* Mo$_2$SrRb$_2$O$_8$ in R$\bar{3}$m, rhombohedral: ML-r2SCAN meta-GGA ab-plane effective electron mass 2.9 m0
* Zr$_2$CSb in R$\bar{3}$m, rhombohedral: ML-r2SCAN meta-GGA DOS at E$_F$ with SOC 0.539 per eV per atom
* Sn$_5$YSr$_4$ in P4/mmm, tetragonal: ML-r2SCAN meta-GGA mean atomic volume 32.1 A^3/atom
* SrZn3SiSn2O10 in I4/mmm: ML-r2SCAN meta-GGA effective hole mass parallel to the ab plane 1.91 m0
* Y$_3$As$_2$P in P$\bar{3}$m1, trigonal: ML-r2SCAN meta-GGA absorption cross section per unit volume of a small sphere in water from 700 to 1350 nm 3.75 μm²/μm³
* TeZr5In4 in P4/mmm: ML-r2SCAN meta-GGA ε$_2$^inter(5 eV) 11.3
* Ba7Mn7Bi24 in P2/m: ML-r²SCAN+rVV10 magnetic moment per atom 0.001 μB/atom
* Be$_4$GeN$_4$ in P6$_3$mc, hexagonal, Ge$_{\mathrm{Be}}$ defect, Δμ at the growth limit of lowest defect ΔH$_f$: ML-r²SCAN with HSE06 band edges (remark: further charges may be stable) E$_{form}$ at the VBM (q = 0) 4.66 eV
* Al$_2$CoY in Pmmm, orthorhombic: ML-r2SCAN meta-GGA reflectance (λ = 550 nm) 48.4 %
* Cu$_4$PtIrBa$_2$ in Amm2, orthorhombic: ML-r2SCAN meta-GGA single-crystal elastic constant C44 13.8 GPa
* TaBa$_3$NaO$_6$ in R$\bar{3}$c, rhombohedral: ML-r2SCAN meta-GGA conduction-band Fröhlich electron–phonon coupling constant 3.15
* ScLaK$_2$Te$_4$ in P2/m, monoclinic: ML-r²SCAN+rVV10 shifted to the HSE06 gap direct absorption onset at α = 1 μm⁻¹ 2.26 eV
* Mo$_2$Cu$_3$Tl$_3$S$_8$ in C2, monoclinic: ML-DD-r²SCANH with spin-orbit coupling offset of the lowest direct gap above the band gap computed with DD-r²SCANH 0.210 eV
* YMoZn in Imma: ML-r2SCAN meta-GGA ε$_2$^inter(3 eV) 15.2
* AlZnON in P4$_2$/m, tetragonal: ML-r2SCAN meta-GGA hole effective mass along the c axis 1.19 m0
* In$_x$Al$_{1-x}$As (x = 0.8125)/GaAs$_{1-x}$P$_x$ (x = 0.375) heterojunction, (001) orientation, at the in-plane lattice constant of GaAs$_{0.5}$P$_{0.5}$: ML-HSE06 with spin–orbit coupling estimated band gap E$_g$ of GaAs$_{0.625}$P$_{0.375}$ 1.86 eV
* Ba7MnSc16O32 in P1: ML-r2SCAN meta-GGA magnetic moment per atom 0.088 μB/atom
* SnHf$_4$C$_3$ in P6$_3$/mmc, hexagonal: ML-r2SCAN meta-GGA product of resistivity and electron mean free path along the least favourable axis 26.3 ×10⁻¹⁶ Ω m²
* SnPbSe$_2$ in R$\bar{3}$m, rhombohedral: ML-r2SCAN meta-GGA minimal lattice thermal conductivity (k$_{min}$) 0.466 W/m·K
* Ag$_{21}$Cu$_3$Si$_7$GaO$_{32}$ in R3, rhombohedral: ML-r2SCAN meta-GGA largest local moment 0.51 Bohr magnetons
* Ag$_3$Cu$_6$Ca$_{10}$Ge$_7$ in Cccm, orthorhombic: ML-r2SCAN meta-GGA spectral position of the reflectivity minimum 549 nm
* ordered CdTeS$_3$ in C2/m, monoclinic: ML-r²SCAN+rVV10 and r²SCAN conduction-band Fröhlich electron–phonon coupling constant 1.28
* Pt$_6$Sn$_2$B in R$\bar{3}$m, rhombohedral: ML-r2SCAN meta-GGA bulk modulus 192 GPa
* Al$_2$RaAs$_2$ in P2$_1$/c, monoclinic, neutral v$_{\mathrm{Ra}}$ defect, radium-rich environment: ML-r²SCAN+rVV10 change in net magnetic moment 0.00 Bohr magnetons